Learned estimates of DFT results for materials that may not exist:

Within ML-r2SCAN with HSE06 band edges, the N_O defect in Ba2SrO3 [Immm, orthorhombic] (remark: further charges may be stable) is found to have a transition level above valence band (0/-1) of 2.19 eV. Ba6Y3Mn4Bi2S13 [Pmm2, orthorhombic] was studied in ML-r2SCAN+rVV10, where its bulk modulus equals 54 GPa. monolayer WS2 on Ni(111) was studied in ML-r2SCAN+rVV10 with HSE06 band edges (remark: this method failed a lab check), where its electron barrier equals 0.82 eV. Within ML-r2SCAN+rVV10 with HSE06 band edges, Li2S (110) (Fm-3m) on Si (111) (Fd-3m), coincidence cell 2 is found to have a valence offset (film less substrate) of -2.74 eV. the Al (111)/LiGaO2 (010) interface was studied in ML-r2SCAN+rVV10 (remark: this method failed a lab check), where its work of separation equals 1.59 J/m². TaTi2CdGaO9 [P213] was studied in ML-r²SCAN, where its bulk modulus equals 177 GPa. Within an ML model of a learned potential, melt-quenched amorphous Si0.59Mg0.41O0.91N0.45 is found to have a density of 2.75 g/cm³. crystalline Y on top of amorphous HfSiO4, interfacial oxygen 4.5 nm⁻² was studied in ML-r²SCAN (remark: a learned potential made the glass), where its unrelaxed work of separation equals 3.23 J/m².